Compound, Symmetry, Case, Theory, Remark, Result
Ge3Se7, P42/n, -, ML-r2SCAN+rVV10, -, m_h 1.85 m_e
R-3m Ba3As2O8(01-12) on P42/nmc ZrO2(101), -, -, ML-r2SCAN+rVV10 with HSE06 band edges, -, valence-band offset (Ba3As2O8 minus ZrO2) -0.16 eV
W-Mn compound W3Mn, Immm, -, ML-DFT (r2SCAN), -, ρ(300 K) 19.0 μΩ cm
magnesium germanide Mg6Ge, R-3m, -, ML-DFT (r2SCAN), -, formation enthalpy -0.01 eV atom⁻¹
yttrium arsenate (YAsO4), I41/amd, "point defect Si_As, in the growth that favours it most", ML-r2SCAN with HSE06 band edges, further charges may be stable, formation energy with the Fermi level at midgap 0.08 eV
Sr6Mg2NiRh2, R3m, -, "ML-r2SCAN, quasi-harmonic to first order", -, r²SCAN orientation-averaged coefficient of linear thermal expansion at 300 K 16.0 ppm/°C
CuZrSbO5, P21/c, -, "ML-r2SCAN, with HSE06's ε∞", -, static dielectric constant κ 14.3
82.8CaO·5.4Ta2O5·9.7GeO2·2.2Nb2O5 glass, -, -, ML-r2SCAN with HSE06's shift, a learned potential made the glass; this method failed a lab check, estimated optical gap E_opt from Tauc extrapolation 4.79 eV